Q: What does ML-DFT-r2SCAN give for Ce<sub>3</sub>Zn<sub>3</sub>Ge<sub>2</sub> (Cmcm, No. 63)?
A: The ω<sub>p</sub> is 1.50 eV.

Q: What does ML-r2SCAN+rVV10 give for a stack of two AgSe monolayers (remark: this method failed a lab check)?
A: The work of separation W<sub>sep</sub> is 0.383 J/m2.

Q: What does ML-r2SCAN with HSE06 band edges give for a Hf<sub>2</sub>Ga<sub>3</sub>/Ge(001) Schottky junction (remark: this method failed a lab check)?
A: The n-type Schottky barrier is 0.48 eV.

Q: What does ML-DFT-r2SCAN give for a (110)-oriented surface of ordered Rb<sub>0.5</sub>Li<sub>0.5</sub>PO<sub>3</sub> (I-42d, No. 122)?
A: The ionization energy is 6.80 eV.